Machine-learning estimates for materials that may not exist (not first-principles results):

According to ML-r²SCAN+rVV10, RaMn₂As₂ (I4/mmm) has a hole effective mass of 0.89 m0.